ML-r2SCAN gives a neutral vacant oxygen site in Pt$_{2}$O$_{3}$ in R$\bar{3}$m (O-rich conditions) an E$_{form}$ of 2.13 eV.
ML-r2SCAN+rVV10 predicts that tetragonal GeO$_{2}$(101) with a Te(10$\bar{1}$0) overlayer, lattice match 2 (remark: this method failed a lab check) has a separation work of 0.38 J/m².
ML-r2SCAN+rVV10 with HSE06 band edges predicts that the PrAlO$_{3}$(01$\bar{1}$2)/Ar(100) heterointerface (remark: 4f levels left out) has a ΔE$_{v}$ (PrAlO$_{3}$ relative to Ar) of 5.33 eV.
ML-r2SCAN with HSE06's shift gives amorphous Si$_{0.76}$Ge$_{0.24}$O$_{0.528}$N$_{0.981}$ (remark: a learned potential made the glass; this method failed a lab check) a predicted Tauc gap of 4.22 eV.
ML-r2SCAN gives amorphous As30Sn25Ti22Ge23 oxide (remark: a learned potential made the glass) a dielectric constant κ (static) of 11.0.
ML-HSE06 predicts that rhombohedral K₂PrGe₄PO₁₀ in R-3m, no. 166 has an electronic contribution to the dielectric constant of 3.08.
ML-r2SCAN+rVV10 with HSE06 band edges predicts that Cd(0001) on WO3(−101) (monoclinic tungsten trioxide structure) has a Schottky barrier height for electrons of 0.09 eV.
ML-r2SCAN predicts that KB3Se5 in P21212 has an electronic contribution to the dielectric constant of 4.67.
ML-r2SCAN+rVV10 gives La3SbSe2 in Immm a bulk modulus of 68 GPa.
ML-r2SCAN+rVV10 gives amorphous Ti$_{38}$Ga$_{12}$S$_{50}$ (remark: a learned potential made the glass) an elastic modulus of 87 GPa.
ML-r2SCAN+rVV10 gives CsCdAmS$_{3}$ in Cmcm a heat of formation of -1.51 eV/atom.
ML-r2SCAN+rVV10 predicts that Ce(111) on CaTiO3(100) (orthorhombic perovskite structure) (remark: this method failed a lab check) has an ideal work of separation (W$_{sep}$) of 1.93 J/m².